ML estimates for materials that may not exist:

Calculations on MgCr2Sb3 (space group Pnma) with ML-r2SCAN yield a bare plasma frequency ω$_{pl}$ of 2.36 eV.
With ML-r2SCAN, we obtain for NbV17SnW6 (space group P312) a bare plasma frequency ω$_{pl}$ of 2.82 eV.
With ML-r²SCAN+rVV10, we obtain for Ni$_4$CuTe$_8$ (space group F$\bar{4}$3m, #216) a bare plasma frequency ω$_{pl}$ of 3.39 eV.
With ML-r²SCAN+rVV10, we obtain for Nb2AlCu3SbPt2 (space group P21) a bare plasma frequency ω$_{pl}$ of 2.18 eV.
With ML-r2SCAN, we obtain for Mn$_3$S$_4$ (space group C2/m, #12) a bare plasma frequency ω$_{pl}$ of 2.05 eV.
With ML-r²SCAN+rVV10, we obtain for Bi$_2$SnLa$_4$Te (space group P2/m, #10) a bare plasma frequency ω$_{pl}$ of 1.42 eV.
With ML-r2SCAN, we obtain for NiTi$_4$MgHfN$_5$ (space group P$\bar{4}$, #81) a bare plasma frequency ω$_{pl}$ of 2.71 eV.
With ML-r2SCAN, we obtain for Sb$_6$Pd$_6$Se$_{14}$S$_3$ (space group R$\bar{3}$m, #166) a bare plasma frequency ω$_{pl}$ of 1.67 eV.